A fitted model's guesses (not calculations).

We ran an ML model of the study of a defect (r2SCAN+rVV10, against HSE06's band edges) on a cobalt interstitial (Co(i)) in hexagonal InAs (P63mc, No. 186) (remark: further charges may be stable) and found that its defect formation energy at mid-gap under the most favorable growth conditions is 1.67 eV. When interstitial F in InSe (P63/mmc) is calculated with an ML model of the study of a defect (r2SCAN+rVV10, against HSE06's band edges) (remark: further charges may be stable), the defect formation energy at mid-gap under the most favorable growth conditions is 0.72 eV. When vanadium incorporated on the gallium sublattice in orthorhombic GaTaO4 (Pnc2, No. 30) is calculated with an ML model of the study of a defect (r2SCAN, against HSE06's band edges) (remark: further charges may be stable), the defect formation energy at mid-gap under the most favorable growth conditions is -0.11 eV. We ran ML-r2SCAN with HSE06 band edges on lanthanum incorporated on the calcium sublattice (La(Ca)) in huntite CaMg3(CO3)4 (at the allowed chemical potentials that minimize its formation energy) (remark: further charges may be stable) and found that its formation energy with the Fermi level at midgap is 0.55 eV. When a sulfur vacancy (V(S)) in triclinic C24H30S2Se4 (P-1, No. 2) (at the allowed chemical potentials that minimize its formation energy) is calculated with ML-r2SCAN+rVV10 with HSE06 band edges (remark: further charges may be stable), the formation energy with the Fermi level at midgap is 0.35 eV. When N on C's site in SiC (F-43m) (in the growth that favours it most) is calculated with ML-r2SCAN with HSE06 band edges (remark: further charges may be stable), the formation energy with the Fermi level at midgap is -0.30 eV. We ran ML-r2SCAN with HSE06 band edges on a native oxygen interstitial (O(i)) in cubic Lu3In5O12 (Ia-3d, No. 230) (at the allowed chemical potentials that minimize its formation energy) (remark: further charges may be stable) and found that its formation energy with the Fermi level at midgap is 2.18 eV. We ran ML-r2SCAN with HSE06 band edges on magnesium incorporated on the strontium sublattice (Mg(Sr)) in monoclinic SrCa4P8 (C2/m, No. 12) (at the allowed chemical potentials that minimize its formation energy) (remark: further charges may be stable) and found that its formation energy with the Fermi level at midgap is 0.74 eV.